Formula & Space group & Case & Method & Ionisation energy [eV] \\
\hline
tetragonal F8Sr2Zr & I-42m & (116) facet, from the bulk band edges & ML-HSE & 10.32 \\